Machine-learning estimates for real and hypothetical materials (not first-principles results).

We ran ML-r²SCAN with HSE06 band edges on Ge at the Ga position (GeGa) in orthorhombic MgGa₂O₄ (Imma, #74) (remark: further charges may be stable) and found that its charge-state transition level (+/0) referenced to the VBM is 4.41 eV.

When a-Hf₀.₇₃Nb₀.₂₇O₂.₁₃ is calculated with ML-r²SCAN with HSE06's shift (remark: a learned potential made the glass; this method failed a lab check), the predicted Tauc band gap is 4.36 eV.

When Ba4AsS3 (Cmmm) is calculated with ML-r²SCAN+rVV10, the plasma energy is 1.29 eV.

When hexagonal DyTa₃Se₆(112̄3) surface (P6₃22, #182) is calculated with ML-r2SCAN meta-GGA (remark: 4f levels left out), the IP is 4.27 eV.

When a Rb-on-Se antisite defect (RbSe) in monoclinic Rb₂HfSe₃ (P2₁/m, #11) is calculated with ML-DD-RSH-CAM (remark: further charges may be stable), the charge-state transition level (0/-) referenced to the VBM is 2.64 eV.

When the (102) surface of PdSi3P4 (I-42m) (from the bulk band edges) is calculated with ML-HSE06 hybrid DFT, the IP is 5.52 eV.

We ran ML-r²SCAN with HSE06 band edges on H-terminated diamond(111) contacted by Ta₂B (remark: this method failed a lab check) and found that its Schottky barrier to the conduction band is 4.60 eV.

We ran ML-r2SCAN meta-GGA on the ZrO₂/largely disordered TcZr interface (remark: a learned potential made the glass) and found that its work of adhesion Wad for rigid separation is 4.26 J m-2.

We ran ML-r2SCAN meta-GGA on a dilute Cr impurity in hexagonal Ti (P6₃/mmc, #194) and found that its solution enthalpy referenced to the pure solute element is 0.58 eV.

We ran ML-r2SCAN meta-GGA on Tc3Ta on amorphous HfO2 with 7 O/nm² between them (remark: a learned potential made the glass) and found that its work of adhesion Wad for rigid separation is 2.91 J m-2.

When the interface of In₀.₁₂₅Ga₀.₈₇₅As₀.₂₅Sb₀.₇₅ with GaP₁₋ₓSbₓ (x = 0.3125), pseudomorphic on GaSb(001) is calculated with ML-HSE06 with spin–orbit coupling (remark: this method failed a lab check), the ΔEc (GaP₀.₆₈₇₅Sb₀.₃₁₂₅ relative to In₀.₁₂₅Ga₀.₈₇₅As₀.₂₅Sb₀.₇₅) is -0.03 eV.

When rhombohedral Ba₃PbZrS₆ (R3̄c, #167) is calculated with ML-r²SCAN and r²SCAN+rVV10, the static k value is 25.3.